Neural-network predictions for possibly hypothetical materials (not first-principles results).

## Ga(010) on top of BaWO4(001)
ML-r2SCAN+rVV10 with HSE06 band edges results
Schottky barrier Φn: 1.91 eV

## Au(111) on top of Al2SiO5(101)
ML-r2SCAN+rVV10 with HSE06 band edges results
Schottky barrier Φn: 3.43 eV

## Sb(0001) on CaF2(111) (fluorite structure)
ML-r2SCAN+rVV10 with HSE06 band edges results
Schottky barrier Φn: 4.31 eV

## Al(111) on ZnTiO3(0001) (ilmenite structure)
ML-r2SCAN+rVV10 with HSE06 band edges results
Schottky barrier Φn: 0.95 eV

## Sn(100) on top of zinc blende-type BN(110)
ML-r2SCAN+rVV10 with HSE06 band edges results
Schottky barrier Φn: 2.29 eV

## Ag(001) on SrF2(110) (fluorite structure)
ML-r2SCAN+rVV10 with HSE06 band edges results
Schottky barrier Φn: 4.03 eV

## CuAu(101) on top of Li-terminated LiAlO2(101)
ML-r2SCAN+rVV10 with HSE06 band edges results
Schottky barrier Φn: 3.20 eV

## RuAl(110) on ZnWO4(010) (wolframite structure)
ML-r2SCAN+rVV10 with HSE06 band edges results
Schottky barrier Φn: 0.50 eV

## TiN(001) on Y2SiO5(001) (X2 oxyorthosilicate structure)
ML-r2SCAN+rVV10 with HSE06 band edges results
Schottky barrier Φn: 2.25 eV

## Pb(111) on top of Cu2O(111)
ML-r2SCAN+rVV10 with HSE06 band edges results
Schottky barrier Φn: 0.90 eV

## AgMg(110) on LaScO3(001) (orthorhombic perovskite structure)
ML-r2SCAN+rVV10 with HSE06 band edges results
Schottky barrier Φn: 1.89 eV

## Be(0001) on top of Li2O(111)
ML-r2SCAN+rVV10 with HSE06 band edges results
Schottky barrier Φn: 5.72 eV

## Ir(111) on top of Al2SiO5(101)
ML-r2SCAN+rVV10 with HSE06 band edges results
Schottky barrier Φn: 3.40 eV

## CuPd(110) on top of WO3(010)
ML-r2SCAN+rVV10 with HSE06 band edges results
Schottky barrier Φn: 0.07 eV

## Bi(0001) on top of ZnAl2O4(001)
ML-r2SCAN+rVV10 with HSE06 band edges results
Schottky barrier Φn: 2.68 eV

## Ni(001) on top of LaOBr(001)
ML-r2SCAN+rVV10 with HSE06 band edges results
Schottky barrier Φn: 1.42 eV

## Ga(010) on LaPO4(001) (monazite structure)
ML-r2SCAN+rVV10 with HSE06 band edges results
Schottky barrier Φn: 3.08 eV

## Cr(110) on top of Mg2SiO4(100)
ML-r2SCAN+rVV10 with HSE06 band edges results
Schottky barrier Φn: 2.74 eV

## Zn(0001) on top of K-terminated KMgF3(001)
ML-r2SCAN+rVV10 with HSE06 band edges results
Schottky barrier Φn: 4.86 eV

## Fe(110) on top of corundum-type Ga2O3(01−12)
ML-r2SCAN+rVV10 with HSE06 band edges results
Schottky barrier Φn: 1.13 eV

## Pb(111) on Sc2Si2O7(111) (thortveitite structure)
ML-r2SCAN+rVV10 with HSE06 band edges results
Schottky barrier Φn: 2.04 eV

## Ir(111) on MgF2(101) (rutile structure)
ML-r2SCAN+rVV10 with HSE06 band edges results
Schottky barrier Φn: 4.03 eV

## Mg(0001) on top of α-cristobalite-type SiO2(101)
ML-r2SCAN+rVV10 with HSE06 band edges results
Schottky barrier Φn: 2.93 eV